LuO(OH) (P21/m) by ML-r2SCAN -> m*_DOS (electrons) 0.47 m_e
Mn(YF4)2 (Pnma, No. 62) by ML-r2SCAN+U -> m*_DOS (electrons) 0.83 m_e